# Learned estimates of DFT results for known or invented materials

Compound, Symmetry, System, Method, Result
Ni3In2Te(010) surface, "Pmma, No. 51", -, an ML model of the study of adsorption in HSE06 (starting from r2SCAN's structures), S adsorption energy (HSE06) -0.91 eV
Ba5Nb2Tl3(111) surface, "P4/mmm, No. 123", -, ML-r²SCAN, r2SCAN E_ad(OH) -2.28 eV
Ba2UO4(301) surface, "I4/mmm, No. 139", -, ML-RPBE, E_ad of H using RPBE -0.48 eV
MnAlVCd2Au(112) surface, "I4/mmm, No. 139", -, ML-RPBE, E_ad of H using RPBE -0.26 eV
Ni2CoS3(0001) surface, "P31m, No. 157", -, ML-RPBE, E_ad of H using RPBE 0.00 eV
Al2Ti2O7, C2/c, (11-1) surface, an ML model of the study of adsorption in HSE06+D4 (starting from r2SCAN's structures), HSE06-D4 E_ad of S 0.69 eV
Mg2ScRh4Al(105) surface, "I4/mmm, No. 139", -, ML-r²SCAN, ΔE_H* (r2SCAN) -0.93 eV
LuMoGe4(112) surface, "Immm, No. 71", -, ML-RPBE, E_ad of H using RPBE -0.16 eV
ScGeN2(110) surface, "P4/mmm, No. 123", -, ML-RPBE, adsorption energy of OH calculated with the RPBE functional -0.46 eV
Ni3GeO4(110) surface, "Pmn21, No. 31", -, ML-r²SCAN, ΔE_O* (r2SCAN) 1.73 eV
Fe4GaSb(10-10) surface, "P-62m, No. 189", -, ML-RPBE, E_ad of H using RPBE -0.43 eV
IrGa, Pm-3m, (111) surface, ML-r²SCAN, ΔE_F* (r2SCAN) -0.41 eV